ML estimates for known or invented materials:

With ML-r2SCAN+U and HSE06, we obtain for SiCrAsO6 [P42nm] an elastic constant C66 of 255 GPa.
Calculations on TaSc2Zr4HfLa6N14 [P2/m, #10] with ML-r2SCAN meta-GGA yield an elastic constant C66 of 126 GPa.
Calculations on Y12Ga4H14BrN5 [P-1] with ML-r2SCAN+rVV10 yield an elastic constant C66 of 53 GPa.
Calculations on Sn2FeNa4O7 [C2, #5] with ML-r2SCAN meta-GGA yield an elastic constant C66 of 70 GPa.
Calculations on TiInO4 [P21/c, #14] with ML-r2SCAN meta-GGA yield an elastic constant C66 of 95 GPa.
With ML-r2SCAN meta-GGA, we obtain for Li2SiTe3 [Cmc21, #36] an elastic constant C66 of 10 GPa.
With ML-r2SCAN+rVV10, we obtain for SnSb3CSeNF16 [I4/mmm, #139] an elastic constant C66 of 13 GPa.
Calculations on Ag6Sb2As3PS12 [Imma] with ML-r2SCAN meta-GGA yield an elastic constant C66 of 17 GPa.
Calculations on Hf3V9Ni2Mo10 [Immm] with ML-r2SCAN meta-GGA yield an elastic constant C66 of 62 GPa.
Calculations on Y4GePTe2 [P2/m, #10] with ML-r2SCAN+rVV10 yield an elastic constant C66 of 49 GPa.
With ML-r2SCAN meta-GGA, we obtain for AuMoPt4 [Pmmm] an elastic constant C66 of 113 GPa.
With ML-r2SCAN meta-GGA, we obtain for Rh3InPt2Zr2 [Cm, #8] an elastic constant C66 of 74 GPa.
Calculations on MoHgSn2As2 [Cm, #8] with ML-r2SCAN meta-GGA yield an elastic constant C66 of 28 GPa.
Calculations on Rh4SnAl2Sc2Mg3 [Cmmm, #65] with ML-r2SCAN meta-GGA yield an elastic constant C66 of 58 GPa.
Calculations on NiV2S4 [C2/m] with ML-r2SCAN meta-GGA yield an elastic constant C66 of 55 GPa.
With ML-r2SCAN meta-GGA, we obtain for Ir3Al2Zn [P4/mmm, #123] an elastic constant C66 of 137 GPa.